Output of a DFT surrogate for known or invented materials:

compound; space group; functional; estimated band gap [eV]
Ba5SiP2; No. 62; ML-HSE06; 0.69